Task: estimate the ML-HSE06 + spin-orbit coupling result for the interface of InxGa1−xAs (x = 0.3125) with AlP (substrate: InP(001)) (remark: this method failed a lab check).
Answer: band offset CBM(second layer) − CBM(first layer) 0.2 eV

Q: What does ML-GW (G0W0 from r²SCAN) give for Ca3Co4B2O12 in Cm?
A: The estimated band gap is 1.7 eV.

Q: What does ML-r²SCAN+rVV10 give for amorphous Si14.6Y12.7Zr11.2O43N18.4 (remark: a learned potential made the glass)?
A: The Young's modulus is 121 GPa.

Task: estimate the ML-r2SCAN result for Rh5Zr in P6322, hexagonal.
Answer: electrical resistivity at 300 K 32 μΩ cm

Task: estimate the ML-HSE06 + spin-orbit coupling result for the interface of AlxGa1−xN (x = 0.5625) with ZnO (substrate: GaN(0001)) (remark: this method failed a lab check).
Answer: band offset VBM(first layer) − VBM(second layer) -0.4 eV

Q: What does ML-r²SCAN with HSE06 band edges give for Nb replacing Ti in Ca2O8Ti3 in C2/m, monoclinic (remark: further charges may be stable)?
A: The transition level ε(+/0) measured from the VBM is 3.7 eV.

Task: estimate the ML-HSE06 result for Fe replacing Sn in SnS2 (tin disulfide) in R-3m, rhombohedral (remark: further charges may be stable).
Answer: transition level ε(0/-) measured from the VBM 1.3 eV

Q: What does ML-r²SCAN with HSE06 band edges give for H in an interstitial position in YVO4 (yttrium orthovanadate) in I41/a, tetragonal (remark: further charges may be stable)?
A: The transition level ε(+/0) measured from the VBM is 2.9 eV.

Task: estimate the ML-G0W0 with spin-orbit coupling result for B7Mg3N9SiTe2 in P3, trigonal.
Answer: estimated band gap 3.2 eV

Task: estimate the ML-r²SCAN with HSE06's shift result for amorphous IGZO (Zn:In:Ga = 84:11:5) (remark: a learned potential made the glass; this method failed a lab check).
Answer: estimated optical band gap Eg from the Tauc plot 2.1 eV

Q: What does ML-r²SCAN+rVV10 give for amorphous La60Sc27Al9Hf4 oxide (remark: a learned potential made the glass)?
A: The mass density is 5.7 g/cm3.

Q: What does ML-r²SCAN+rVV10 give for amorphous Ti35Y27Zr26Si12 oxide (remark: a learned potential made the glass)?
A: The energy of formation ΔEf is -3.5 eV atom⁻¹.

Task: estimate the ML-r²SCAN+rVV10 result for AgCsSe3U in Cmcm, orthorhombic (at 300 K).
Answer: isotopically pure κph 1.7 W/m-K

Q: What does ML-r2SCAN give for La3Ag3Ga in C2/m?
A: The intraband plasma frequency is 2.3 eV.

Q: What does ML-r2SCAN give for SrSn(PO4)2 in C2/m?
A: The conduction-band effective mass is 0.6 m_0.

Q: What does ML-DD-RSH-CAM give for Sb on Sn's site in LiSn2O3(OH)3 in P1 (remark: further charges may be stable)?
A: The transition level ε(0/-) measured from the VBM is 5.5 eV.